Estimates, from a fitted model

Columns: ML-estimated thermal conductivity k [W/(m K)]; ML-estimated formation enthalpy per atom [eV atom⁻¹]
Li₈P₂Se: 2.84 -1.0
Na₅GeP₃: 1.81 -0.51
Al4Sb5In: 10.0 -0.23
Y₂Gd: 8.4 -0.09
Sm2Ge2O7: 2.56 -2.9
AlGeF₇ (space group P2₁): 4.76 -3.2
Si₂.₈₈Ir₀.₁₂N₃.₇₁O₀.₂₂ (space group Fd3̄m): 22.2 -1.3
Dy₃CeS₆ (space group P2₁/m): 1.38 -2.4
GeTeS: 2.15 -0.26
Ba2MoO5: 1.64 -2.8
In₁.₉₁Cu₀.₀₉Se₂.₇: 1.42 -0.60
Cd₀.₂₂Mn₀.₇₈Te: 2.13 -0.51
In₆TiSe₁₁: 0.91 -0.70
NCl: 2.20 0.16
Ag₉KS₅: 0.290 -0.26
GaZnAl₂GeAs₅: 7.1 -0.41